# ML estimates for real and hypothetical materials (not first-principles results)

[ML-r²SCAN] Sr2MnTiO5 (Ima2), neutral O vacancy, O-rich: formation energy E_f = 5.2 eV
[ML-r²SCAN+rVV10] OsTeS (P213), neutral V_S defect, S-rich: formation energy E_f = 4.0 eV
[ML-r²SCAN] Mg2ScSbO6 (R3), neutral O vacancy, O-rich: formation energy E_f = 4.5 eV
[ML-r²SCAN] Ti2Si9Rh (I-42m), neutral Si vacancy, Si-rich: formation energy E_f = 0.6 eV
[ML-r²SCAN] spinel Sc2MgTe4, neutral V_Sc defect, Sc-rich: formation energy E_f = 6.1 eV
[ML-r²SCAN] CdIn5Ga5O16 (I-4m2), neutral O vacancy, O-rich: formation energy E_f = 3.9 eV
[ML-r²SCAN+rVV10] YSrLiSe3 (C2/m), neutral V_Sr defect, Sr-rich: formation energy E_f = 7.0 eV
[ML-r²SCAN] YOB4 (Pbam), neutral V_O defect, O-rich: formation energy E_f = 5.6 eV
[ML-r²SCAN] AgInGeS4 (I-4), neutral Ag vacancy, Ag-rich: formation energy E_f = 1.5 eV
[ML-r²SCAN] Sr2Pt3ZnCu4 (P-4m2), neutral Sr vacancy, Sr-rich: formation energy E_f = 3.5 eV
[ML-HSE06] K2H3PO8Te (Pc), neutral V_O defect, O-rich: formation energy E_f = 1.8 eV
[ML-r²SCAN+rVV10] PdSbAs2 (I-42d), neutral V_Pd defect, Pd-rich: formation energy E_f = 1.3 eV
[ML-r²SCAN+rVV10] Sb (R-3m), neutral V_Sb defect, Sb-rich: formation energy E_f = 1.3 eV
[ML-r²SCAN] FeLaSi2 (Cmcm), neutral V_Si defect, Si-rich: formation energy E_f = 1.6 eV
[ML-r²SCAN] MoSc2O6 (P321), neutral V_O defect, O-rich: formation energy E_f = 4.3 eV
[ML-r²SCAN] AgPd6V (P4/mmm), neutral Vac_Pd defect, Pd-rich: formation energy E_f = 1.2 eV